Machine-learning estimates, not calculations

## P-31c Ti3O(10-10) on Pm-3n Mo3Ge(100)
ML-r²SCAN+rVV10 results
work of separation: 4.51 J/m²

## TaSi₂(101̄1)/Zr₂InN(101̄0)
ML-r²SCAN+rVV10 results
work of separation: 1.87 J/m²

## Cu(111)/Co-terminated CoSi(111) interface
ML-r²SCAN+rVV10 results
remark: this method has passed no lab check, and failed one on pairs that react
work of separation: 2.92 J/m²

## MnPt(001)/AlInAs₂(112) [zincblende (110)]
ML-r²SCAN+rVV10 results
remark: this method failed a lab check: work of separation
work of separation: 2.2 J/m²